Values estimated by a neural network for possibly hypothetical materials.

## NaCl-type ThP(100)/cubic KZnF3(100)
ML-r2SCAN+rVV10 results
remark: this method failed a lab check
work of interfacial separation: 1.61 J/m2

## face-centered cubic Pt(100)/cubic SnTe(100)
ML-r2SCAN+rVV10 results
remark: this method failed a lab check
work of interfacial separation: 2.64 J/m2

## orthorhombic ThSe2(101)/tetragonal WSi2(001)
ML-r2SCAN+rVV10 results
remark: this method failed a lab check
work of interfacial separation: 1.15 J/m2

## Fm-3m Ag(110) on Cmcm DyCl3(010)
ML-r2SCAN+rVV10 results
remark: this method failed a lab check
work of interfacial separation: 0.33 J/m2

## orthorhombic K2SO4(100)/cubic KHgF3(100)
ML-r2SCAN+rVV10 results
remark: this method failed a lab check
work of interfacial separation: 0.85 J/m2

## cubic BaSnO3(100)/anti-ThCr2Si2-type Gd2BiO2(103)
ML-r2SCAN+rVV10 results
remark: this method failed a lab check
work of interfacial separation: 2.04 J/m2

## cubic GaP(110)/D0a Cu3Al(100)
ML-r2SCAN+rVV10 results
remark: this method failed a lab check
work of interfacial separation: 1.71 J/m2

## tetragonal SnF4(001)/monoclinic BiVO4(010)
ML-r2SCAN+rVV10 results
remark: this method failed a lab check
work of interfacial separation: 0.45 J/m2

## cubic ScPt(110)/cubic AlSb(110)
ML-r2SCAN+rVV10 results
remark: this method failed a lab check
work of interfacial separation: 1.66 J/m2

## stannite-type Cu2CdSnTe4(001)/cubic PrN(100)
ML-r2SCAN+rVV10 results
remark: this method failed a lab check
work of interfacial separation: 0.91 J/m2

## rhombohedral SrZrN2(10-14)/tetragonal Bi2OS2(001)
ML-r2SCAN+rVV10 results
remark: this method failed a lab check
work of interfacial separation: 0.76 J/m2

## orthorhombic Sr3GeO(010)/tetragonal WO3(001)
ML-r2SCAN+rVV10 results
remark: this method failed a lab check
work of interfacial separation: 2.03 J/m2